# Surrogate-model predictions for possibly hypothetical materials (not calculations)

Formula	Method	Remark	Effective work function (EWF) [eV]
In3Hf on amorphous HfO2 with 2 O/nm² between them	ML-DFT (r2SCAN)	a learned potential made the glass; this method failed a lab check	4.01